Surrogate-model predictions for real and hypothetical materials (not calculations).

At the ML-r2SCAN+rVV10 and r2SCAN level, LaCuTe2 [P2_1/c] shows a h⁺ polaron eff. mass of 0.354 mₑ.
According to ML-r²SCAN, NaZr2(PS4)3 [R-3c] has a h⁺ polaron eff. mass of 3.27 mₑ.
At the ML-r²SCAN level, RhBiSe [P2_13] shows a h⁺ polaron eff. mass of 0.351 mₑ.
According to ML-r²SCAN, Mg31WC48 [Cm] has a h⁺ polaron eff. mass of 2.64 mₑ.
At the ML-r2SCAN+rVV10 and r2SCAN level, InAsTe3 [C2/m] shows a h⁺ polaron eff. mass of 0.51 mₑ.
According to ML-r2SCAN+rVV10 and r2SCAN, Ca4Te3O [P2/c] has a h⁺ polaron eff. mass of 0.76 mₑ.
At the ML-r2SCAN+rVV10 and r2SCAN level, GeSbBS4 [P2_1] shows a h⁺ polaron eff. mass of 2.04 mₑ.
According to ML-r²SCAN, CaBa4S5 [C2/m] has a h⁺ polaron eff. mass of 1.88 mₑ.
At the ML-r²SCAN level, Ba3CaMn2B6O15 [Cmmm] shows a h⁺ polaron eff. mass of 10.6 mₑ.
According to ML-r²SCAN, Li2AgAs [F-43m] has a h⁺ polaron eff. mass of 0.225 mₑ.
At the ML-r²SCAN level, RbAcPtO3 [C2/m] shows a h⁺ polaron eff. mass of 6.4 mₑ.
According to ML-r²SCAN, RbIn8As7Te2 [P-4m2] has a h⁺ polaron eff. mass of 0.64 mₑ.
According to ML-r²SCAN, CaGa2Se2S2 [P1] has a h⁺ polaron eff. mass of 1.29 mₑ.
According to ML-r2SCAN+rVV10 and r2SCAN, RbBiSeS [R3m] has a h⁺ polaron eff. mass of 4.3 mₑ.
According to ML-r²SCAN, Ba3InGa3BN7 [P21212] has a h⁺ polaron eff. mass of 4.6 mₑ.
According to ML-r²SCAN, Hf3W2O12 [Pbcn] has a h⁺ polaron eff. mass of 16.0 mₑ.